Estimates, from a fitted model

Each compound, then its ML-estimated formation enthalpy [eV/atom]
BaSi5 is -0.23
SeO is -0.55
Zn(BH4)2 is -0.03
EuFeS3 (Pnma, orthorhombic) is -1.34
Rb2OsI6 is -0.77
FeNb2V is -0.08
Nb2Cl is -0.66
TaSb3 is -0.22
Gd3FeO4F4 is -3.64
Ga3Te0.6Se2.4 is -0.76
Al4SiO4 is -2.48
GeBiF7 is -2.46
HfW3 is -0.05
YAg9SnTe8 is -0.33
K9HoSb4 is -0.61
Ni0.63Cu0.37AsO5.5H4 is -1.20
La6In3Au is -0.59
AgCsO10W3 is -2.04
FeCo2Br6 is -0.75
La2Ir2O7 is -2.30
KN15 is 0.35
BaTiTe3 is -1.26
ScPd22 is -0.12
Mg2NdSbO6 is -2.84